Surrogate-model predictions

ML-estimated DFT-r2SCAN run on tetragonal tin monoxide (P4/nmm, no. 129), diffusion of interstitial S, q=+2 finished: migration barrier = 0.86 eV
surrogate DFT-HSE06 run on rutile tin dioxide (P42/mnm, no. 136), complex formed by As on the O site and P on the Sn site (remark: shallow levels aren't counted) finished: (4+/2+) defect level above the top of the valence band = 1.21 eV